# ML estimates for possibly hypothetical materials (not first-principles results)

Formula & Symmetry & Case & Method & Remark & Result \\
\hline
orthorhombic Zr$_2$CrFe$_3$ & Cmcm & - & ML-r2SCAN & - & electron-phonon resistivity at 300 K 60 μΩ cm \\
AlGaSb$_2$(001)/ZrMo$_2$ interface & - & - & ML-r2SCAN with HSE06 band edges & this method failed a lab check & Schottky barrier height for electrons 0.43 eV \\
tetragonal La$_2$CoSb$_3$ & P-42c & - & ML-r2SCAN+rVV10 & - & elastic shear modulus 35.5 GPa \\
orthorhombic PtTi$_5$O$_{12}$ & F222 & - & ML-HSE06 & - & electronic contribution to the dielectric constant 5.69 \\
Ga in Rh at 450 K & - & - & ML-r2SCAN & - & Gibbs free energy of grain boundary segregation -0.33 eV \\
monoclinic Si$_2$C$_4$SeN$_4$O$_5$ & Cm & - & ML-r2SCAN & - & electronic contribution to the dielectric constant 2.54 \\
rhombohedral magnesium metasilicate & R-3 & O$_{i}$ center & ML-r2SCAN with HSE06 band edges & further charges may be stable & E(+/0) - E$_{VBM}$ 1.44 eV \\
AlAs$_{1-x}$P$_x$ (x = 0.625)/InAs on a (001) Al$_{0.4375}$Ga$_{0.5625}$Sb substrate & - & - & ML-HSE06+SOC & this method failed a lab check & conduction band discontinuity ΔE$_c$ (positive if higher in InAs) -0.53 eV \\
amorphous silicon lanthanum aluminum oxynitride (La/(Si+La+Al) = 0.19, Al/(Si+La+Al) = 0.06, N/(N+O) = 0.19) & - & - & ML-r2SCAN & a learned potential made the glass & per-atom formation energy -2.68 eV per atom \\
tetragonal PbHg$_3$S$_4$ & I-42m & Vac$_{Hg}$ center & ML-r2SCAN+rVV10 with HSE06 band edges & further charges may be stable & acceptor ionization energy (0/−) 0.26 eV \\
LaNi$_3$ homobilayer & - & - & ML-r2SCAN+rVV10 & this method failed a lab check & work of separation 0.386 J m-2 \\
MnSiO4 & Cmmm & at 300 K & ML-r2SCAN+U & - & phonon thermal conductivity of the isotopically pure crystal 60 W m⁻¹ K⁻¹ \\